crystal, theory, remark, predicted optical gap E_opt from Tauc extrapolation [eV]
amorphous Mg17.3Ta13.3Zr3.7Ti2.6O63.1, ML-r²SCAN with HSE06's shift, a learned potential made the glass; this method failed a lab check, 4.68
amorphous Hf82Lu18 oxynitride with 28% N, ML-r²SCAN with HSE06's shift, a learned potential made the glass; this method failed a lab check, 3.70
amorphous Al27.3Ti5.7Hf4.9O62.1, ML-r²SCAN with HSE06's shift, a learned potential made the glass; this method failed a lab check, 4.39
amorphous Si68Al24P8 oxide, ML-r²SCAN with HSE06's shift, a learned potential made the glass; this method failed a lab check, 7.00
amorphous Ti17.6Si10.8Ta4.2O67.4, ML-r²SCAN with HSE06's shift, a learned potential made the glass; this method failed a lab check, 4.35
amorphous Sb36S46Se18, ML-r²SCAN with HSE06's shift, a learned potential made the glass; this method failed a lab check, 1.59
amorphous Si19.5Zr6.4Ti6.1B1.7O66.4, ML-r²SCAN with HSE06's shift, a learned potential made the glass; this method failed a lab check, 4.73
amorphous Te18.1Ti11.8Nb3O67.2, ML-r²SCAN with HSE06's shift, a learned potential made the glass; this method failed a lab check, 3.61
amorphous Ca13.6Al13.2Ta7.4Zr4.7O61.2, ML-r²SCAN with HSE06's shift, a learned potential made the glass; this method failed a lab check, 5.30
amorphous Nb26.7Al2.6O70.7, ML-r²SCAN with HSE06's shift, a learned potential made the glass; this method failed a lab check, 4.18
"amorphous magnesium-tellurium-selenium (11 at.% Mg, 70 at.% Te and 19 at.% Se)", ML-r²SCAN with HSE06's shift, a learned potential made the glass; this method failed a lab check, 0.70
"amorphous indium-germanium-antimony-selenium (16 at.% In, 10 at.% Ge, 14 at.% Sb and 60 at.% Se)", ML-r²SCAN with HSE06's shift, a learned potential made the glass; this method failed a lab check, 1.45
amorphous Si73N19Zr8 oxynitride with 74% N, ML-r²SCAN with HSE06's shift, a learned potential made the glass; this method failed a lab check, 3.49
amorphous Zn78B22 oxynitride with 23% N, ML-r²SCAN with HSE06's shift, a learned potential made the glass; this method failed a lab check, 2.65
"amorphous germanium-tellurium-selenium (14 at.% Ge, 77 at.% Te and 9 at.% Se)", ML-r²SCAN with HSE06's shift, a learned potential made the glass; this method failed a lab check, 0.64
amorphous Zr20.6La11.4Ba4.8O63.2, ML-r²SCAN with HSE06's shift, a learned potential made the glass; this method failed a lab check, 5.22
amorphous Ge71Zn16Y13 oxide, ML-r²SCAN with HSE06's shift, a learned potential made the glass; this method failed a lab check, 4.19
amorphous Cu86Ti14 oxide, ML-r²SCAN with HSE06's shift, a learned potential made the glass; this method failed a lab check, 3.39
amorphous Sc32.9Ta3.4Si1.9O61.8, ML-r²SCAN with HSE06's shift, a learned potential made the glass; this method failed a lab check, 5.26
amorphous La32In44Se24, ML-r²SCAN with HSE06's shift, a learned potential made the glass; this method failed a lab check, 1.61
amorphous Al24.4Y11.2Ta3.1O61.2, ML-r²SCAN with HSE06's shift, a learned potential made the glass; this method failed a lab check, 5.45
"amorphous germanium-antimony-tellurium-selenium (42 at.% Ge, 23 at.% Sb, 18 at.% Te and 17 at.% Se)", ML-r²SCAN with HSE06's shift, a learned potential made the glass; this method failed a lab check, 0.38
amorphous Mo71La29 oxide, ML-r²SCAN with HSE06's shift, a learned potential made the glass; this method failed a lab check, 4.19
amorphous Al23.9Hf6.7Si6.7O62.7, ML-r²SCAN with HSE06's shift, a learned potential made the glass; this method failed a lab check, 6.04